Estimates, from a fitted model

# ML-estimated bandgap [eV]; ML-estimated ε_0; ML-estimated Debye temperature [K]
Hg4As2Br3 1.63 19.6 126
As$_2$Os$_{0.92}$Fe$_{0.08}$ 0.75 28.3 416
V$_2$Ti$_2$O$_9$ 2.47 23.0 477
Yb$_{0.85}$Y$_{0.15}$S (Fm-3m, No. 225) 0.83 12.9 294
Li$_{0.6}$Na$_{0.4}$NbO$_3$ (R-3, No. 148) 3.98 22.0 447
NbSbS$_4$ 1.33 62 243
Mn$_{0.68}$Cr$_{0.32}$S 1.47 15.7 315
Sm$_{1.97}$Y$_{0.03}$Te$_3$ (Pnma, No. 62) 0.78 22.9 203
SrLa$_2$Sc$_2$PdS$_8$ 1.47 20.2 304
Si$_{0.99}$Ge$_{0.01}$ 1.11 11.6 621
H$_{0.75}$I$_{0.25}$ 5.58 4.91 129
Rb$_6$Te$_3$Au$_4$O$_{15}$ 2.55 9.0 202
O$_{0.3}$Se$_{0.7}$ 2.25 8.6 169
Al$_2$Zn$_{0.03}$Cd$_{0.97}$S$_4$ 3.91 7.9 315
Li$_5$Al$_{0.8}$Ga$_{0.2}$Se$_4$ 3.51 8.6 301
Au$_{0.75}$Ag$_{0.25}$AsS 1.06 18.8 178
Ba$_4$V$_3$InO$_{13}$ 3.18 12.4 343
KNa3S2 2.95 7.8 331
C$_{0.95}$N$_{0.05}$ 1.81 6.2 960
Ba3I2N2F2 2.86 9.7 175
Rb2Fe2Br6 2.84 7.1 144
ErTe₀.₈₃S₁.₁₇ 1.34 15.4 210
Cs2Si0.97C0.03F6 9.52 4.89 171
K$_2$Gd$_2$Sb$_2$S$_9$ 1.97 15.7 217